Keep in mind that the ML-estimated volume per atom of TlYS2O8 (P-1) is 14.82 Å³.
Cs3Nb0.7Ta0.3HOI7, ML-estimated volume per atom V₀: 39.4 Å³/atom (RT)
The ML-estimated volume per atom of GdNi4Cd [F-43m] (room temperature) is 14.44 Å³.
fwiw the ML-estimated volume per atom of Pd2BSn is 13.72 Å³
The room-temperature ML-estimated volume per atom of NaAl(SO4)2 is 11.51 Å³.
Recall: the ML-estimated volume per atom of CsScTe3O8 is 17.5 Å³ per atom.
# room-temperature ML-estimated average volume per atom for BaNiP
value = '22.9 Å³ per atom'
Property summary for Sr4MgRuO8: ML-estimated volume per atom, 13.46 Å³.
The room-temperature ML-estimated average volume per atom in TeP4 [P41212] is 22 Å³.
In addition, the ML-estimated atomic volume of Li2AgAs is 15.81 Å³.
entry: NaNi(SO4)Cl | ML-estimated volume per atom | 14.48 Å³